Estimated by a model fitted to DFT

Q: What does ML-predicted hybrid DFT (HSE06) give for Al on Ti's site next to C on Sr's site in tetragonal SrTiO3 in I4/mcm?
A: The E_bind (Fermi level at the conduction band minimum, energy cost of separating the pair) is 0.1 eV.

Task: estimate the ML-estimated hybrid DFT (HSE06) result for Ba on Ga's site next to O on As's site in CuAu-I ordered InGaAs2 in P-4m2 (an ordered alloy) (remark: shallow levels aren't counted).
Answer: donor level (+1/0) above E_v 0.01 eV

Q: What does ML-predicted hybrid DFT (HSE06) give for the Ga–Mn complex (Ga_Si–Mn_i) in zinc-blende SiGe (an ordered alloy) (remark: shallow levels aren't counted)?
A: The donor level (+1/0) above E_v is 0.57 eV.

Task: estimate the estimated hybrid DFT (HSE06) result for the Sn–Sn complex (SnAl–SnAl) in sapphire (aluminum(III) oxide).
Answer: E_bind (neutral pair from neutral constituents, energy cost of separating the pair) 1.2 eV

Q: What does ML-predicted hybrid DFT (HSE06) give for the Lu–Na complex (LuHf–NaHf) in baddeleyite-type hafnium(IV) oxide?
A: The E_bind (Lu_Hf (q = -1) + Na_Hf (q = -3) -> (Lu_Hf-Na_Hf) (q = -4), energy cost of separating the pair) is -0.57 eV.

Task: estimate the ML-predicted hybrid DFT (HSE06) result for Cl on O's site next to Ta on Ga's site in β-Ga2O3 in C2/m.
Answer: E_bind (Cl_O (q = +1) + Ta_Ga (q = +2) -> (Cl_O-Ta_Ga) (q = +3), energy cost of separating the pair) -1.13 eV

Q: What does ML-predicted DFT (r2SCAN) give for Si diffusing interstitially in zinc-blende cadmium(II) telluride in F-43m (+2 charge state)?
A: The migration barrier is 0.7 eV.

Task: estimate the surrogate hybrid DFT (HSE06) result for Mo on Si's site next to Ta on C's site in 4H-SiC in P63mc.
Answer: E_bind (Mo_Si (q = 0) + Ta_C (q = +1) -> (Mo_Si-Ta_C) (q = +1), energy cost of separating the pair) 0.92 eV